Machine-learning estimates, not calculations

When RuO₂(100) [P4₂/mnm] deposited on Sn(101) [I4₁/amd] is calculated with ML-estimated r2SCAN+rVV10, the work of separation (WoS) is 1.69 J/m2. When Sr(111) deposited on YTaO₄(010) is calculated with ML-estimated r2SCAN+rVV10 (remark: this method failed a lab check: a work of adhesion's change between two substrates), the interfacial cleavage energy is 0.87 J/m2. When BaAg₂(011) [Imma] deposited on Zr₅Te₆(101̄1) [P3̄m1] is calculated with ML-estimated r2SCAN+rVV10, the work of separation (WoS) is 0.82 J/m2. We ran ML-estimated r2SCAN+rVV10 on Ni(111) [Fm3̄m] deposited on Nb₂C(100) [Pnma] and found that its work of separation (WoS) is 3.59 J/m2. When Ni₃P(101) [I4̄] deposited on TbZn(111) [Pm3̄m] is calculated with ML-estimated r2SCAN+rVV10, the work of separation (WoS) is 3.46 J/m2. We ran ML-estimated r2SCAN+rVV10 on TiGa₃(101) [I4/mmm] deposited on NbTe₂(201̄) [C2/m] and found that its work of separation (WoS) is 1.14 J/m2. When Fm-3m YP(100) on P42/nmc Nb4O5(101) is calculated with ML-estimated r2SCAN+rVV10, the work of separation (WoS) is 1.97 J/m2. We ran ML-estimated r2SCAN+rVV10 on Ta₃AlC₂(0001) [P6₃/mmc] deposited on IrGe(101) [Pnma] and found that its work of separation (WoS) is 4.73 J/m2. When Sn(100) deposited on corundum-type Ga₂O₃(0001) is calculated with ML-estimated r2SCAN+rVV10 (remark: this method failed a lab check: a work of adhesion's change between two substrates), the interfacial cleavage energy is 0.8 J/m2. When Ni₃N(0001) [P6₃22] deposited on Pr₂O₂S(0001) [P3̄m1] is calculated with ML-estimated r2SCAN+rVV10 (remark: this method failed a lab check: work of separation), the work of separation (WoS) is 1.73 J/m2. When LaZn(110) [Pm3̄m] deposited on TaN(101̄1) [P6̄2m] is calculated with ML-estimated r2SCAN+rVV10, the work of separation (WoS) is 2.79 J/m2. When NdGaO₃(001) [Pnma] deposited on Ba₄Sb₂O(001) [I4/mmm] is calculated with ML-estimated r2SCAN+rVV10, the work of separation (WoS) is 0.94 J/m2. We ran ML-estimated r2SCAN+rVV10 on YbPd(111) [Pm3̄m] deposited on ZrMo₂(111) [Fd3̄m] and found that its work of separation (WoS) is 3.65 J/m2. When V₂C(110) [Pbcn] deposited on LiOH(001) [P4/nmm] is calculated with ML-estimated r2SCAN+rVV10 (remark: this method failed a lab check: work of separation), the work of separation (WoS) is 1.13 J/m2. When NbRh₃(110) [Pm3̄m] deposited on LuIr₂(110) [Fd3̄m] is calculated with ML-estimated r2SCAN+rVV10, the work of separation (WoS) is 5.57 J/m2. We ran ML-estimated r2SCAN+rVV10 on MgPd(100) [Pm3̄m] deposited on Rb₂ZnCl₄(001) [Pnma] (remark: this method failed a lab check: work of separation) and found that its work of separation (WoS) is 0.52 J/m2. We ran ML-estimated r2SCAN+rVV10 on MgCu₂(111) [Fd3̄m] deposited on Nb(110) [Im3̄m] and found that its work of separation (WoS) is 3.47 J/m2. We ran ML-estimated r2SCAN+rVV10 on Hf₅Te₄(110) [I4/m] deposited on Ga(100) [Cmce] and found that its work of separation (WoS) is 1.16 J/m2. When LiBr(110) [Fm3̄m] deposited on BaBr₂(101) [Pnma] is calculated with ML-estimated r2SCAN+rVV10, the work of separation (WoS) is 0.43 J/m2. We ran ML-estimated r2SCAN+rVV10 on SrMg(110) [Pm3̄m] deposited on InP(110) [F4̄3m] (remark: this method failed a lab check: work of separation) and found that its work of separation (WoS) is 1.87 J/m2. We ran ML-estimated r2SCAN+rVV10 on P63/mmc Mg(10-11) on P63/mmc Ti2AlC(0001) and found that its work of separation (WoS) is 2.58 J/m2. We ran ML-estimated r2SCAN+rVV10 on NaF(100) [Fm3̄m] deposited on CuRhO₂(101̄4) [R3̄m] and found that its work of separation (WoS) is 0.34 J/m2. We ran ML-estimated r2SCAN+rVV10 on P6/mmm YSi2(11-20) on Fm-3m Ca(111) and found that its work of separation (WoS) is 1.85 J/m2. We ran ML-estimated r2SCAN+rVV10 on Pt(100) [Fm3̄m] deposited on LaOF(101) [P4/nmm] (remark: this method failed a lab check: work of separation) and found that its work of separation (WoS) is 1.29 J/m2. We ran ML-estimated r2SCAN+rVV10 on IrO₂(101) [P4₂/mnm] deposited on SrMg₂As₂(101̄1) [P3̄m1] (remark: this method failed a lab check: work of separation) and found that its work of separation (WoS) is 1.71 J/m2. We ran ML-estimated r2SCAN+rVV10 on Mg(0001) deposited on VC(110) (remark: this method has passed no lab check, and failed one on pairs that react) and found that its interfacial cleavage energy is 3.2 J/m2. We ran ML-estimated r2SCAN+rVV10 on Fm-3m HoS(100) on P21/m HfTe3(001) and found that its work of separation (WoS) is 1.08 J/m2. When Nb(110) deposited on Ni₂B(101) is calculated with ML-estimated r2SCAN+rVV10 (remark: this method has passed no lab check, and failed one on pairs that react), the interfacial cleavage energy is 4.61 J/m2. When F-43m SiC(111)A on Fm-3m ZrO2(111) is calculated with ML-estimated r2SCAN+rVV10, the work of separation (WoS) is 3.1 J/m2. When Pm-3n Mo3Ge(100) on P21/c TaON(100) is calculated with ML-estimated r2SCAN+rVV10 (remark: this method failed a lab check: work of separation), the work of separation (WoS) is 2.44 J/m2. When MnAl(001) [P4/mmm] deposited on LaPd₃(111) [Pm3̄m] is calculated with ML-estimated r2SCAN+rVV10, the work of separation (WoS) is 2.78 J/m2. When Os(101̄1) [P6₃/mmc] deposited on Hf₃Ge₂(110) [P4/mbm] is calculated with ML-estimated r2SCAN+rVV10, the work of separation (WoS) is 5.72 J/m2.